ML estimates for possibly hypothetical materials

Task: estimate the ML-r2SCAN+U result for a neutral Ca monovacancy in CaCs3Co4O12 (Im-3) (Ca-rich chemical potentials).
Answer: formation energy E_f 9.37 eV

Task: estimate the ML-r2SCAN+rVV10 result for a neutral Ir monovacancy in Ba2RhIrGe2 (P-4m2) (Ir-rich chemical potentials).
Answer: formation energy E_f 1.81 eV